Estimates for ideal, clean interfaces

Pm-3m ZrRh3 (100) deposited on Pm-3m NbIr3 (111) by ML-predicted r2SCAN+rVV10 => W_sep 4.78 J m-2
C2/m In2Ge2O7(010) on Fd-3m C(111) by ML-predicted r2SCAN+rVV10 => W_sep 1.07 J m-2